Within an ML model of the study of a defect (r2SCAN, against HSE06's band edges), the hydrogen interstitial in ordered Sr0.25Ca0.75O (Pm-3m) (remark: further charges may be stable) is found to have a defect formation enthalpy at mid-gap EF under the growth conditions most favourable to the defect of 1.45 eV. Within ML-r²SCAN, Mg2Co3CrS8 (R-3m) is found to have a r2SCAN electronic dielectric constant of 9.4. Within ML-r²SCAN, Ba2Pd6ZnSn (C2/m) is found to have a free-carrier plasma frequency of 2.85 eV. The (001) surface of ordered Mg0.5Cd0.5Te (Amm2) (from the bulk band edges) was studied in ML-r2SCAN+rVV10, where its ionization potential equals 5.84 eV. Nitrogen replacing oxygen in Cu2TaO4 (P-1) was studied in ML-r2SCAN with HSE06 band edges (remark: further charges may be stable), where its (0/-1) CTL above the VBM equals 0.66 eV. Within ML-HSE06 with spin–orbit coupling, In0.8125Al0.1875As0.625P0.375/Hg0.125Cd0.375Mg0.5S on CdS0.625Te0.375(110) (remark: this method failed a lab check) is found to have an electron barrier from In0.8125Al0.1875As0.625P0.375 into Hg0.125Cd0.375Mg0.5S of 0.18 eV. a film of Hf3Zn on HfSiO4 was studied in ML-r²SCAN (remark: a learned potential made the glass; this method failed a lab check), where its Φm,eff equals 3.92 eV. Within ML-r2SCAN with HSE06 band edges, AlN(0001) contacted by Ti3Rh5 (remark: this method failed a lab check) is found to have an electron Schottky barrier of 2.89 eV. Carbon replacing nitrogen in MgHfN2 (I4_1/amd) was studied in ML-HSE (remark: further charges may be stable), where its (0/-1) CTL above the VBM equals 0.53 eV. amorphous Ga45In41Sn14 oxide was studied in ML-r2SCAN+rVV10 (remark: a learned potential made the glass), where its per-atom formation energy equals -1.87 eV/atom. Within ML-HSE, Sr2OI2 (Ibam) is found to have an electronic dielectric constant of 3.64. A neutral missing chlorine atom in KNa2Sn2Cl7 (Imm2) (Cl-rich) was studied in ML-r²SCAN, where its formation enthalpy equals 3.10 eV.